Surrogate-model predictions for real and hypothetical materials (not simulated directly).

compound & space group & functional & electron effective mass [m_e] \\
\hline
K2MnSiS4 & Fddd, no. 70 & ML-r2SCAN+rVV10 & 4 \\
NaCrUO6(NO3) & P21/c, no. 14 & ML-r2SCAN meta-GGA & 21 \\
KPb4LaSe6 & I41/amd, no. 141 & ML-r2SCAN+rVV10 & 0.25 \\
RbCuHfSeS2 & Cmcm, no. 63 & ML-r2SCAN meta-GGA & 0.8 \\
Sr2SnSe4 & P21/c, no. 14 & ML-r2SCAN+rVV10 & 0.4 \\
Hf3SnO8 & C2/c, no. 15 & ML-HSE06 with spin-orbit coupling where it matters, over all directions & 0.7 \\
KBiMgS3 & P21/m, no. 11 & ML-r2SCAN+rVV10 & 0.5 \\
KAsO(PO4) & P31 & ML-r2SCAN+U & 1.2 \\
KTa3O8 & Ibam, no. 72 & ML-r2SCAN meta-GGA & 1.6 \\
VGa4SbO11 & C2, no. 5 & ML-r2SCAN meta-GGA & 2.7 \\
ZnMnRuO6 & P42nm, no. 102 & ML-r2SCAN+U & 3 \\
Se12H19Cl3O3Si2 & P-1, no. 2 & ML-r2SCAN+rVV10 & 1.9 \\
Li2Cu(C5O5)2·6H2O & P-1, no. 2 & ML-r2SCAN+rVV10 & 12 \\
AsSeS3 & P21/c, no. 14 & ML-r2SCAN+rVV10 & 0.8 \\
B18H17BrN2O2 & P21, no. 4 & ML-r2SCAN+rVV10 & 7 \\
CuNb2F14 & C2, no. 5 & ML-r2SCAN+rVV10 & 19 \\
Fe2Zn3(AsO4)4 & R-3m, no. 166 & ML-r2SCAN meta-GGA & 17 \\
Lu6In5BO18 & Cm, no. 8 & ML-HSE06 with spin-orbit coupling where it matters, over all directions & 0.4 \\
Se2IBr & C2/c & ML-r2SCAN+rVV10 & 0.3 \\
Tl2BaSnCl6 & R3, no. 146 & ML-r2SCAN+rVV10 & 1.2 \\
Li2NiV2O7 & I4/mmm, no. 139 & ML-r2SCAN meta-GGA & 2.2 \\
Sr3CaPtO6 & R-3c, no. 167 & ML-r2SCAN+rVV10 & 5 \\
SnGeO2F4 & C2/m & ML-r2SCAN+rVV10 & 0.4 \\
C12H17AsO4 & P-1 & ML-r2SCAN+rVV10 & 7 \\
Ca2CeMg2GeO8 & Pnma, no. 62 & ML-r2SCAN+rVV10 & 45 \\
Na5H29Cl2O24 & P-1 & ML-r2SCAN+rVV10 & 1.0 \\
Cs4TlKAs2 & P-6m2, no. 187 & ML-r2SCAN+rVV10 & 0.4 \\
Zn(IO3)2 & Pbca, no. 61 & ML-r2SCAN+rVV10 & 1.4 \\
Rb2PdO2 & Immm, no. 71 & ML-r2SCAN+rVV10 & 2.4 \\
NH4V3O7 & P-1, no. 2 & ML-r2SCAN+U & 5 \\
ordered Rb0.25Na0.5Li0.25Cl & P-1, no. 2 & ML-r2SCAN+rVV10 & 0.5 \\
Si22H16O & P-1 & ML-r2SCAN+rVV10 & 1.1 \\